Estimates, from a fitted model

For each compound: ML-estimated lattice constant a [Angstrom]; ML-estimated formation enthalpy [eV/atom]; ML-estimated average volume per atom [Å³]; ML-estimated total thermal conductivity [W/mK]
Pt₀.₅₉Sr₀.₄₁ [P6₃/mmc] = 7.61 -0.8 22.8 24
CoP1.4As1.6 [Im-3] = 7.83 -0.34 15.75 17
CaLu₃AlO₇ [P6₃] = 8.83 -3.7 12.70 2.1
Ca2Mn2NiAs2O2 [I4/mmm] = 3.909 -1.6 15.74 3.0
PrSbCdO [P4/nmm] = 4.280 -1.7 22.3 2.0
Y₃Zn₂Sn₄ [P6₃/mmc] = 5.048 -0.65 24.0 15
Nd₂MoO₂ [I4/mmm] = 4.160 -2.3 16.86 6.4
FeCo₆Bi₂ [P-62m] = 5.775 0.11 14.04 12